Machine-learning estimates, not calculations

surrogate HSE06 predicts that Fe on Al's site next to interstitial Fe in α-Al2O3 (R-3c) (remark: shallow levels aren't counted) has a charge-state transition level (2-/-) referenced to the VBM of 7.5 eV.
ML-predicted HSE06 predicts that N on O's site next to interstitial K in beta-Ga2O3 (C2/m) (remark: shallow levels aren't counted) has a charge-state transition level (+/2+) referenced to the VBM of 1.4 eV.
ML-predicted HSE06 predicts that the complex formed by Cl in an interstitial position and a substitutional Ge impurity at the Mo site in 2H-molybdenum(IV) sulfide (P6_3/mmc) has an association energy (positive if bound) for n-type limit, EF = Ec of 0.68 eV.
ML-HSE06 predicts that the complex formed by C in an interstitial position and a substitutional Ge impurity at the Si site in beta-trisilicon tetranitride (remark: shallow levels aren't counted) has a charge-state transition level (0/+) referenced to the VBM of 2.05 eV.
ML-predicted HSE06 gives the complex formed by vanadium in an interstitial position and a C vacancy in diamond (carbon) an association energy (positive if bound) for Va_C⁰ + vanadium_i²⁺ → (Va_C-vanadium_i)²⁺ of 5.7 eV.
ML-HSE06 predicts that the complex formed by a substitutional Y impurity at the B site and an As-on-B antisite in cubic boron monoarsenide (F-43m) has an association energy (positive if bound) for As_B⁰ + Y_B⁰ → (As_B-Y_B)⁰ of 0.09 eV.
ML-estimated HSE06 gives the complex formed by Mn in an interstitial position and a Te substitutional in diamond cubic elemental silicon an association energy (positive if bound) for n-type limit, EF = Ec of 0.8 eV.
ML-estimated HSE06 gives the complex formed by a substitutional Te impurity at the S site and a substitutional Cl impurity at the S site in zinc-blende ZnS (F-43m) an association energy (positive if bound) for neutral defects of 0.07 eV.
ML-predicted HSE06 gives the complex formed by Cr in an interstitial position and a vacant N site in hexagonal boron nitride an association energy (positive if bound) for Va_N⁰ + Cr_i⁰ → (Va_N-Cr_i)⁰ of 4.11 eV.
surrogate HSE06 gives Br migration by the vacancy mechanism in HfO2 (P21/c) (monoclinic, on O's site, paired with a vacancy of O, charge -1) a migration barrier of 3.41 eV.
ML-HSE06 gives Si on Zn's site next to interstitial Cr in wurtzite ZnO (P63mc) (remark: shallow levels aren't counted) a charge-state transition level (4+/5+) referenced to the VBM of 0.06 eV.
surrogate HSE06 gives Cu on Si's site next to P on O's site in ZrSiO4 (I41/amd) (remark: shallow levels aren't counted) a charge-state transition level (2-/0) under the CBM of 2.76 eV.